Learned estimates of DFT results for known or invented materials:

compound & symmetry & case & method & remark & result \\
\hline
layered LiNbO₂(0001) deposited on cubic Cu₃NbS₄(100) & - & - & ML-r²SCAN+rVV10 & this method failed a lab check & work of separation 1.30 J/m² \\
Ti₄TlGa₄FeN₄ & R3̄m & - & ML-r²SCAN & - & bulk modulus 135 GPa \\
a-La₀.₈Sc₀.₂O₁.₅ on top of GaN & - & - & ML-r²SCAN with hybrid band edges & a learned potential made the glass; this method failed a lab check & electron barrier 1.74 eV \\
a-HfO₂ covered by crystalline RuC, interfacial oxygen 4.5 nm⁻² & - & - & ML-r²SCAN & a learned potential made the glass; this method failed a lab check & effective work function 4.56 eV \\
a-TeO₂–SrO–Ta₂O₅–Bi₂O₃ (53.3 mol% TeO₂, 28.4 mol% SrO, 9.5 mol% Ta₂O₅, 8.9 mol% Bi₂O₃) & - & - & ML-r²SCAN+rVV10 & a learned potential made the glass & Young's modulus 46.4 GPa \\
InSe & R3m & I on Se's site, in the growth that favours it most & ML-r²SCAN+rVV10 with HSE06 band edges & further charges may be stable & formation energy with Fermi level in mid gap 0.74 eV \\
PdPtHg₂Zr₂ & P1̄ & - & ML-r²SCAN+rVV10 & - & bulk modulus 134 GPa \\
B₃ScO₆(213̄1) surface & R3̄ & - & an ML model of the study of adsorption in HSE06 (starting from r²SCAN+rVV10's structures) & - & adsorption energy of O by HSE06 3.22 eV \\
Ca₂Ga₂Se₂Te₃(100) surface & Pbca & - & ML-r²SCAN & - & surface energy 0.33 J/m2 \\
Pt₉CuGa₂ & P4/mmm & - & ML-r²SCAN & - & plasma frequency 4.65 eV \\
Y₂Ni₃IrAs₄ & P4̄m2 & - & ML-r²SCAN & - & shear modulus 41.9 GPa \\
zinc in hexagonal close-packed cobalt at 750 K & - & - & ML-r²SCAN & - & free energy of segregation to grain boundaries -0.13 eV \\